Estimates, from a fitted model

For each compound: ML-estimated elastic modulus [GPa]; ML-estimated melting point [K]; ML-estimated bulk modulus [GPa]
Ti3Al1.05Os0.05C1.8: 293, 2400, 160
Hf0.8Ti0.2C: 441, 3800, 240
Cu2Sb4W: 91, 1000, 75
ZrO0.63Se0.27: 202, 2300, 160
NdNbS4: 78, 1600, 79
H7B5I3N2: 15.7, 530, 12
LaN2: 165, 1700, 120
B0.015SiC0.9153N0.1017: 378, 2400, 200
Ti2Nb3C4N: 484, 3100, 280
Hf3Si0.1Ge0.9C2 (P63/mmc, No. 194): 302, 2900, 200
HfNbTaYZrC5: 391, 3100, 220
FIr: 89, 1200, 110
Ti2Ge7: 185, 1200, 110
P63/mmc Y2Nb: 67, 1700, 61
SbNbCr2O8: 275, 2000, 190
Gd3Ir: 57, 1400, 57
B4Mn2Mo: 400, 2200, 240
AlSn: 70, 630, 56
Ni0.951In0.049: 200, 1600, 180
CsBiF4: 38.6, 880, 29
Ti0.9Hf0.1C0.91: 444, 3200, 240
Mn0.6Fe3Co0.4Sb8O16: 54, 1100, 50
Au16Sc6Si7: 124, 1400, 140
Ti2Be3SnB6C7: 323, 2000, 170